{"formula": "GaAl2As3", "sg": "Cmc2_1", "xc": "ML-r²SCAN+rVV10", "heat of formation [eV atom⁻¹]": -0.53}